These calculated values have been blurred a little, so none is exact.

For the In0.25Ga0.75N/GaN(0001) heterojunction with an interfacial H interstitial (areal density 0.95 × 10¹⁴ cm⁻²), approximate DFT-r2SCAN gives the segregation energy (from the interior of GaN) as about -0.64 eV.
Method: approximate DFT-HSE06; property: energy relative to the main interface site (in place of N, in the interior of Al0.25Ga0.75N); structure: Te incorporated on the N sublattice at the Al0.25Ga0.75N-on-GaN(0001) interface (areal density 2.85 × 10¹⁴ cm⁻²); value: about 0.3 eV.
The approximate r²SCAN+rVV10 with HSE06 band edges result for the conduction offset (film less substrate) of cubic ZnS(110) on a NaYS2(10-14) substrate is about 0.9 eV.
The approximate DFT-HSE06 metastable transition level below conduction band (+1/0) for a complex of a hafnium monovacancy and a substitutional phosphorus impurity at the silicon site in HfSiO4 (I4_1/amd) (remark: the host may rearrange around P_Si–v_Hf(+1); P_Si–v_Hf can rearrange into a lower defect) is 5.31 eV.
Here the migration barrier (in all three dimensions) for Sc migration by the vacancy mechanism in GaP (F-43m, zinc-blende, on Ga's site, paired with a vacancy of Ga, charge -3) is given by approximate DFT-HSE06 as 2.45 eV.
In this work, the metastable transition level below conduction band (+1/0) for a substitutional nitrogen impurity at the oxygen site in wurtzite ZnO at the approximate DFT-HSE06 level is 1.8 eV.
Density functional theory with approximate HSE06+SOC puts the hole barrier from the first layer into the second for AlAs/In0.25Ga0.75P, (001) orientation, at the in-plane lattice constant of GaAs at -0.2 eV.
Turning to diffusion of platinum-site nickel via platinum vacancies in Pt (Fm-3m, fcc), the approximate DFT-r2SCAN solute-vacancy binding energy (positive if they attract) amounts to about 0.0 eV.
As for a complex of a nitrogen monovacancy and a substitutional calcium impurity at the aluminum site in w-AlN (remark: at or just beyond a band edge in HSE06), the transition level above valence band (-2/-3) with approximate DFT-HSE06 comes out at 6.0 eV.
The valence band offset (In0.5Al0.5As less In0.5Ga0.5As) for the In0.5Al0.5As/In0.5Ga0.5As(001) interface, according to approximate DFT-HSE06, is -0.05 eV.
Result for Cr(100) deposited on AgAlTe2(110) (remark: this method failed a lab check: work of separation), approximate r²SCAN+rVV10 level, work of separation: about 0.95 J/m².
According to approximate r²SCAN (VASP, relaxed, k points: 4, spin orbit: False), the shift of the electron barrier for sample 1 of Si0.5Ge0.5 contacted by amorphous Ti0.62(Si,Ge)0.38 with the Si atom at site 1 of plane 3 (adjacent to 2 Ge and 2 Si) replaced by In equals 0.27 eV.
In approximate PBE0, the transition level above valence band (+2/0) associated with a complex of a substitutional yttrium impurity at the hafnium site and a substitutional barium impurity at the hafnium site in monoclinic HfO2 (P2_1/c) (remark: the host may rearrange around Ba_Hf–Y_Hf(+2); Ba_Hf–Y_Hf(0) has rearranged away from the named sites; the host may rearrange around Ba_Hf–Y_Hf(0)) is about 0.75 eV.
Method: approximate DFT-r2SCAN; property: unrelaxed work of separation; structure: the amorphous HfSiO4/crystalline Ti3TaC4 interface, with 2 interfacial O atoms per nm² (remark: a learned potential made the glass); value: 2.37 J/m².
Approximate DFT-HSE06 puts the metastable transition level above valence band (+3/+2) for a complex of a substitutional sulfur impurity at the oxygen site and a substitutional magnesium impurity at the gallium site in beta-Ga2O3 at 2.42 eV.
Within approximate PBE0, the binding energy (positive if they attract) (B_Mg(+1) + Sc_Mg(+1) → B_Mg–Sc_Mg(+2)) for a complex of a substitutional scandium impurity at the magnesium site and a substitutional boron impurity at the magnesium site in B1 MgO comes to about -0.1 eV.
Property: migration barrier (in all three dimensions); system: interstitial fluorine diffusion in Ag (Fm-3m, fcc); approximate DFT-r2SCAN value: about 0.2 eV.
